Machine-learning estimates (not simulated directly).

ML-r2SCAN with HSE06 band edges run on Sc2Si2O7 [C2/m], Cu on Sc's site, in the growth that favours it most (remark: further charges may be stable) finished: defect formation energy at mid-gap = 0.81 eV
ML-DFT-HSE06 run on (021)-oriented orthorhombic RaNb2O6 surface [Pbam], from the bulk band edges finished: VBM depth below vacuum = 6.92 eV
ML-r2SCAN with HSE06 band edges run on Sc3CoC4 contact on Ge(111) (remark: this method failed a lab check) finished: Schottky barrier height for electrons = 0.47 eV
an ML model of a dielectric-dependent hybrid+SOC run on β-Al1.25In0.25Ga0.5O3–β-(Al0.375Ga0.625)2O3 heterointerface, (010) orientation, at the in-plane lattice constant of β-AlGaO3 (remark: this method failed a lab check) finished: CBO (β-Al0.75Ga1.25O3 relative to β-Al1.25In0.25Ga0.5O3) = 0.09 eV
ML-DFT-r2SCAN run on (100)-oriented monoclinic Ti5Se2 surface [C2/c] finished: work function = 3.60 eV
ML-r2SCAN+rVV10 run on Se0.59In0.18Ba0.15Ge0.08 glass (remark: a learned potential made the glass) finished: formation energy E_f = -0.84 eV per atom
ML-r2SCAN+rVV10 run on Al4Ga6Se9S4 [I41md], neutral Se vacancy, Se-rich finished: E_f = 2.57 eV
an ML model of a dielectric-dependent hybrid+SOC run on β-Al0.5Ga1.5O3/β-Al0.25In0.25Ga1.5O3 on β-In0.5Ga1.5O3(001) (remark: this method failed a lab check) finished: CBO (β-Al0.25In0.25Ga1.5O3 relative to β-Al0.5Ga1.5O3) = -0.28 eV
ML-r2SCAN with HSE06 band edges run on orthorhombic CaMgF4 [Cmc21], O at the F position (remark: further charges may be stable) finished: trap level Et − Ev (0/-1) = 4.37 eV
ML-r2SCANh run on tetragonal BaS3 [P-421m] finished: static εr = 10.7
ML-DFT-r2SCAN run on fcc Pd, single silver impurity atom finished: impurity solution energy relative to its pure element = -0.01 eV
ML-DFT-HSE06 run on monoclinic MgZn5O6 [Cm] finished: estimated band gap = 2.86 eV
ML-DFT-r2SCAN run on monoclinic Cs3KCd2Sn2 [Pm] (remark: without LO-TO splitting) finished: highest optical phonon frequency at Γ = 189 cm⁻¹
ML-r2SCAN with HSE06 band edges run on rhombohedral CaBrF [R-3m], S at the F position (remark: further charges may be stable) finished: trap level Et − Ev (0/-1) = 2.26 eV
ML-r2SCAN+rVV10 run on rhombohedral LuCuZnTe3 [R3m] (remark: without LO-TO splitting) finished: highest optical phonon frequency at Γ = 188 cm⁻¹
ML-r2SCAN+rVV10 run on BL RhTeCl (remark: this method failed a lab check) finished: work of separation W_sep = 0.291 J m-2
ML-r2SCAN+U+rVV10 run on CsCaUBr6 [P-31c] finished: average electron effective mass = 8.4 m0
ML-DFT-HSE06 run on BaSnF6 [Fm-3m], interstitial F (remark: further charges may be stable) finished: trap level Et − Ev (+1/0) = 0.79 eV
ML-DFT-r2SCAN run on TlSr6Lu2Ta3S18 [C2/m], (11-6) surface finished: E_surf = 0.51 J m-2
ML-DFT-HSE06 run on (10-10)-oriented hexagonal SrPtO3 surface [P63mc], from the bulk band edges finished: VBM depth below vacuum = 5.07 eV
ML-DFT-r2SCAN run on YPdSc [Pmm2] finished: plasma energy = 2.32 eV
ML-r2SCAN and HSE06 run on Pb4Hf3TiO12 [Pc] finished: static εr = 67
ML-HSE06+SOC run on InGaAs (In content 62.5%)–Hg0.0625Zn0.875Cd0.0625Se0.4375Te0.5625 heterointerface, (110) orientation, at the in-plane lattice constant of InP (remark: this method failed a lab check) finished: VBO (In0.625Ga0.375As relative to Hg0.0625Zn0.875Cd0.0625Se0.4375Te0.5625) = 0.29 eV
ML-r2SCAN+U run on monoclinic La2IrSrO6 [C2/m] finished: estimated band gap = 0.50 eV
ML-DFT-r2SCAN run on tetragonal Sr2Mo2O5 [I4/mmm] finished: estimated band gap = 0.00 eV
ML-DFT-HSE06 run on monoclinic AgAuCl4 [C2/c] finished: estimated band gap = 2.02 eV
ML-DFT-r2SCAN run on N0.64Si0.2Ni0.12Mo0.04 glass (1.827 g/cc) (remark: a learned potential made the glass) finished: zero-frequency dielectric constant = 9.7
ML-r2SCAN with HSE06 band edges run on MoB contact on BeTe(001) (remark: this method failed a lab check) finished: Schottky barrier height for electrons = 2.16 eV
ML-DFT-r2SCAN run on C18H20N6O6 [P321] finished: static εr = 4.16
ML-r2SCAN+rVV10 run on rhombohedral SnGeSb [R-3m] finished: shear modulus = 24.2 GPa
ML-DFT-r2SCAN run on Zn in the Mo matrix (T = 800 K) finished: ΔG_seg (bulk → GB) = -0.54 eV
ML-DFT-r2SCAN run on fcc Ga, single barium impurity atom finished: impurity solution energy relative to its pure element = 1.36 eV